compound & method & free energy of segregation to grain boundaries [eV] \\
\hline
cobalt containing dissolved thallium at 400 kelvin & ML-DFT-r2SCAN & -0.94 \\
nickel containing dissolved iridium at 800 kelvin & ML-DFT-r2SCAN & -0.21 \\
platinum containing dissolved strontium at 750 kelvin & ML-DFT-r2SCAN & -1.47 \\
F in Cu at 400 K & ML-DFT-r2SCAN & -1.01 \\
La solute in hcp Co at 550 K & ML-DFT-r2SCAN & -1.81 \\
As in Al at 900 K & ML-DFT-r2SCAN & -0.46 \\
palladium containing dissolved zinc at 550 kelvin & ML-DFT-r2SCAN & -0.12 \\
O in Ag at 600 K & ML-DFT-r2SCAN & -0.36 \\